Ruddlesden–Popper Sn2Ba3O7 was studied in ML-r²SCAN shifted to the HSE06 gap, where its refractive index at 589 nm (along c) equals 2.01.

Within ML-r²SCAN+U shifted to the HSE06 gap, Ra6Ni7F26 (space group Immm) is found to have a refractive index at 589 nm (along c) of 1.60.

RbPSe2S (space group No. 71) was studied in ML-r²SCAN+rVV10 shifted to the HSE06 gap, where its refractive index at 589 nm (along c) equals 2.51.

Within ML-r²SCAN shifted to the HSE06 gap+SOC, ordered Al0.5Ga0.5BrO (space group No. 1) is found to have a refractive index at 589 nm (along c) of 1.80.

Within ML-r²SCAN+rVV10 shifted to the HSE06 gap, InAgSe2 (space group No. 115) is found to have a refractive index at 589 nm (along c) of 2.87.

CsI2Br (space group No. 62) was studied in ML-r²SCAN+rVV10 shifted to the HSE06 gap, where its refractive index at 589 nm (along c) equals 2.70.

CsTaTeO6 (space group Pm) was studied in ML-r²SCAN shifted to the HSE06 gap, where its refractive index at 589 nm (along c) equals 1.94.

Within ML-r²SCAN+U+rVV10 shifted to the HSE06 gap, Rb2SnI4Cl2 (space group I4/mmm) is found to have a refractive index at 589 nm (along c) of 2.17.

Within ML-r²SCAN shifted to the HSE06 gap, BaTiV2O8 (space group P-3) is found to have a refractive index at 589 nm (along c) of 2.17.

ZnSr2SbP (space group No. 36) was studied in ML-r²SCAN+rVV10 shifted to the HSE06 gap, where its refractive index at 589 nm (along c) equals 3.52.

RbYMgCl6 (space group P-31c) was studied in ML-r²SCAN+rVV10 shifted to the HSE06 gap, where its refractive index at 589 nm (along c) equals 1.64.

Within ML-r²SCAN shifted to the HSE06 gap, MnMgSb2Br6Cl6 (space group No. 9) is found to have a refractive index at 589 nm (along c) of 2.12.

Within ML-r²SCAN+rVV10 shifted to the HSE06 gap, IrRbCl4 (space group No. 141) is found to have a refractive index at 589 nm (along c) of 1.93.

Within ML-r²SCAN shifted to the HSE06 gap+SOC, LaOBr (space group No. 129) is found to have a refractive index at 589 nm (along c) of 2.03.

Within ML-r²SCAN shifted to the HSE06 gap, Cu2ErNaF8 (space group No. 97) is found to have a refractive index at 589 nm (along c) of 1.51.

Within ML-r²SCAN shifted to the HSE06 gap, PbLi2Cl4 (space group No. 122) is found to have a refractive index at 589 nm (along c) of 1.92.

Within ML-r²SCAN shifted to the HSE06 gap, SrN2O6 (space group P-31m) is found to have a refractive index at 589 nm (along c) of 1.57.

ReCs3O5 (space group No. 157) was studied in ML-r²SCAN shifted to the HSE06 gap, where its refractive index at 589 nm (along c) equals 1.83.

Sm2BaS4 (space group No. 62) was studied in ML-r²SCAN+rVV10 shifted to the HSE06 gap, where its refractive index at 589 nm (along c) equals 2.49.

TiSrO3 (space group No. 160) was studied in ML-r²SCAN shifted to the HSE06 gap, where its refractive index at 589 nm (along c) equals 2.24.

CrRbP2Se3S4 (space group No. 5) was studied in ML-r²SCAN+rVV10 shifted to the HSE06 gap, where its refractive index at 589 nm (along c) equals 2.46.

CuCoSe2O8 (space group No. 119) was studied in ML-r²SCAN+U shifted to the HSE06 gap, where its refractive index at 589 nm (along c) equals 2.09.

CsGeON (space group Pca21) was studied in ML-r²SCAN shifted to the HSE06 gap, where its refractive index at 589 nm (along c) equals 1.94.

C6H4Cl2CuN2O (space group No. 11) was studied in ML-r²SCAN+rVV10 shifted to the HSE06 gap, where its refractive index at 589 nm (along c) equals 1.89.